Ti4La3Si2N11 (P4bm) by ML-revTPSS => net magnetic moment μ 0.000 μB per atom